{"formula": "hexagonal AlRuSi (aluminum ruthenium silicide)", "sg": "P-62m, No. 189", "xc": "ML-r2SCAN", "formation energy E_f calculated with spin–orbit coupling (SOC) [eV atom⁻¹]": -0.6}
{"formula": "Tl3AsS4", "sg": "Pnma", "xc": "ML-r²SCAN+rVV10", "cohesive energy per atom with spin-orbit coupling (SOC) [eV atom⁻¹]": 2.9}